Estimates, from a fitted model

Columns: ML-estimated thermal conductivity [W/(m K)]; ML-estimated modulus of elasticity [GPa]
CsNa2BeCl5 | 0.73 21.4
Rb2GeN2 | 2.22 47.9
HoHfBi | 9.4 93
CdSnSe2 | 0.87 46.9
IrSnTe (No. 129) | 6.8 178
LaS3 | 2.18 72
Ag6PbS4 | 0.218 35.6
Cd0.55Sr0.45F2 (No. 225) | 1.99 78